Values estimated by a neural network for real and hypothetical materials (not calculations)

ML-HSE06+D3 gives alpha-BaCu2Se2 an estimated E_gap of 1.72 eV.

ML-HSE06 gives rhombohedral MgGa3N3 (space group R3m) an estimated E_gap of 2.26 eV.